At the ML-r2SCAN+U+rVV10 level, Al3PoCl7 (space group P3m1) shows a mh* of 4.2 mₑ.

According to ML-r2SCAN, In2TeO6 (space group P42/mnm) has an E_form of -1.55 eV per atom.

At the ML-r2SCAN level, Sc2RuPd (space group Pmma) shows a predicted electronic band gap of 0.00 eV.

According to ML-r2SCAN+U, La6Pr2Cr3Co5O24 (space group Pccn) (at 300 K) has a κL (isotopically pure) of 3.5 W m-1 K-1.

According to ML-HSE06, MoP4O12 (space group C2/c) has an ion-clamped dielectric constant of 2.78.

At the ML-r2SCAN+rVV10 with HSE06 band edges level, In vacancy in In2SbAs (space group I-42d) (in the growth that favours it most) (remark: further charges may be stable) shows a defect formation energy at mid-gap of 2.28 eV.

At the ML-r2SCAN level, amorphous Si80Ti14Y6 oxide (remark: a learned potential made the glass) shows an ε(0) of 5.30.

According to ML-r2SCAN, the (110) surface of Zr2AuGe2 (space group P4/mbm) has a work function Φ of 4.09 eV.

At the ML-PBEsol+U level, CaW2O4 (space group Fd-3m) shows a static dielectric constant κ of 10.4.

At the ML-r2SCAN+U+rVV10 level, Mn4HgH6Cl22 (space group Fddd) shows a predicted electronic band gap of 0.46 eV.

According to ML-HSE06+SOC, AlAsP (P fraction 0.1875)/AlAs on GaSb(001) (remark: this method failed a lab check) has an Ec(AlAs) - Ec(AlAs0.8125P0.1875) of 0.10 eV.

At the ML-r2SCAN+rVV10 with HSE06 band edges level, a Ni(100) contact to GeSe(100) (remark: this method failed a lab check) shows an electron Schottky barrier of 0.37 eV.